Surrogate-model predictions for possibly hypothetical materials:

ML-HSE06+SOC run on In0.25Al0.5625Ga0.1875As/In0.1875Al0.125Ga0.6875As interface, (001) orientation, at the in-plane lattice constant of AlAs (remark: this method failed a lab check) finished: CBO (In0.1875Al0.125Ga0.6875As relative to In0.25Al0.5625Ga0.1875As) = -0.35 eV
ML-HSE06+SOC run on In0.25Ga0.75As/InAs on In0.5Ga0.5As(001) (remark: this method failed a lab check) finished: CBO (InAs relative to In0.25Ga0.75As) = -0.24 eV
ML-HSE06+SOC run on MgS0.4375Te0.5625/InP on InP(001) (remark: this method failed a lab check) finished: CBO (InP relative to MgS0.4375Te0.5625) = -1.02 eV
ML-HSE06+SOC run on CdxMg1−xS (x = 0.0625)/AlxGa1−xAs (x = 0.3125) interface, (001) orientation, at the in-plane lattice constant of GaAs (remark: this method failed a lab check) finished: CBO (Al0.3125Ga0.6875As relative to Cd0.0625Mg0.9375S) = -0.11 eV